Surrogate-model predictions

Compound; Method; Remark; Work of separation [J/m²]
film of Mg(0001) (P63/mmc) on MoP2(010) (Cmc21); surrogate r2SCAN+rVV10; -; 1.6
film of Au(110) (Fm-3m) on ZrB12(110) (Fm-3m); surrogate r2SCAN+rVV10; -; 3.1
film of Cr5B3(101) (I4/mcm) on Sr2TiO4(001) (I4/mmm); surrogate r2SCAN+rVV10; this method failed a lab check: work of separation; 1.6
film of Cs(100) (Im-3m) on BeO(10-10) (P63mc); surrogate r2SCAN+rVV10; this method failed a lab check: work of separation; 0.5
film of CaTi2O4(010) (Cmcm) on Ag3Sn(100) (Pmmn); surrogate r2SCAN+rVV10; -; 1.6
film of TmTl(111) (Pm-3m) on B6P(01-12) (R-3m); surrogate r2SCAN+rVV10; this method failed a lab check: work of separation; 2.7
film of Ca(110) (Fm-3m) on Y2Si2O7(110) (C2/m); surrogate r2SCAN+rVV10; this method failed a lab check: work of separation; 1
Pt3Sn(111) on LaInO3(001) (orthorhombic perovskite structure); surrogate r2SCAN+rVV10; this method failed a lab check: a work of adhesion's change between two substrates; 1.6